Values estimated by a neural network for known or invented materials:

According to ML-r2SCAN, Ti2Co2Ga (Immm) has an Im(ε) at 633 nm of 25.
At the ML-r2SCAN+rVV10 level, rhombohedral HfLuTe₂ (R3̄m) shows an Im(ε) at 633 nm of 9.
At the ML-r2SCAN level, tetragonal Mn₂Ti₉Ga (P4/mmm) shows an Im(ε) at 633 nm of 23.
At the ML-r2SCAN+rVV10 level, orthorhombic MoTe₃ (Cmcm) shows an Im(ε) at 633 nm of 15.